# Machine-learning estimates (not first-principles results)

Fe3NbAl8 [R3m] by ML-DFT (r2SCAN) => longitudinal elastic wave velocity (v_l) 7.30 km s⁻¹
TiCdSi [Pnma] by ML-DFT (r2SCAN) => longitudinal elastic wave velocity (v_l) 5.32 km s⁻¹
Hf6ScTaFeGe69 [Pm] by ML-DFT (r2SCAN) => longitudinal elastic wave velocity (v_l) 4.72 km s⁻¹
LaSi13 [Fm-3c] by ML-DFT (r2SCAN) => longitudinal elastic wave velocity (v_l) 7.52 km s⁻¹
KMnN [P4/nmm] by ML-r2SCAN+rVV10 => longitudinal elastic wave velocity (v_l) 4.50 km s⁻¹
SrYScO4 [P2/m] by ML-r2SCAN+rVV10 => longitudinal elastic wave velocity (v_l) 6.85 km s⁻¹
MnCu2Fe [P4/mmm] by ML-DFT (r2SCAN) => longitudinal elastic wave velocity (v_l) 5.22 km s⁻¹
TiZrInC [P-6m2] by ML-DFT (r2SCAN) => longitudinal elastic wave velocity (v_l) 6.24 km s⁻¹
RbPtUSe3 [Cmcm] by ML-r2SCAN+rVV10 => longitudinal elastic wave velocity (v_l) 2.86 km s⁻¹
NaWF6 [C2/m] by ML-r2SCAN+U => longitudinal elastic wave velocity (v_l) 2.35 km s⁻¹
V2Be [I4/mcm] by ML-DFT (r2SCAN) => longitudinal elastic wave velocity (v_l) 7.81 km s⁻¹
Hf3SiBi2Se5S9 [Cc] by ML-r2SCAN+rVV10 => longitudinal elastic wave velocity (v_l) 2.97 km s⁻¹
LaErAlZn3Sn2 [Cm] by ML-DFT (r2SCAN) => longitudinal elastic wave velocity (v_l) 4.13 km s⁻¹
LiPrZn2Al2 [Cmmm] by ML-DFT (r2SCAN) => longitudinal elastic wave velocity (v_l) 5.26 km s⁻¹
ZrRhPdSn [Cmmm] by ML-DFT (r2SCAN) => longitudinal elastic wave velocity (v_l) 4.58 km s⁻¹
BaZn4Fe2 [Cmmm] by ML-DFT (r2SCAN) => longitudinal elastic wave velocity (v_l) 3.78 km s⁻¹
Pb3Mg3(SeO6)(PO4)2 [P2/m] by ML-DFT (r2SCAN) => longitudinal elastic wave velocity (v_l) 4.48 km s⁻¹
SrIn6 [P4/nbm] by ML-DFT (r2SCAN) => longitudinal elastic wave velocity (v_l) 3.08 km s⁻¹
Co2IrGa3 [P4/mmm] by ML-DFT (r2SCAN) => longitudinal elastic wave velocity (v_l) 5.29 km s⁻¹
Ca2CuNi3Ru2Au3 [P6/mmm] by ML-DFT (r2SCAN) => longitudinal elastic wave velocity (v_l) 4.39 km s⁻¹
Ca15Ga3SiNi2 [C2/m] by ML-DFT (r2SCAN) => longitudinal elastic wave velocity (v_l) 4.49 km s⁻¹
Bi7N3 [Pbcm] by ML-r2SCAN+rVV10 => longitudinal elastic wave velocity (v_l) 2.16 km s⁻¹
Ba5Sb4O15 [P-3m1] by ML-DFT (r2SCAN) => longitudinal elastic wave velocity (v_l) 5.65 km s⁻¹
Hg5V4Fe [P4/mmm] by ML-DFT (r2SCAN) => longitudinal elastic wave velocity (v_l) 3.30 km s⁻¹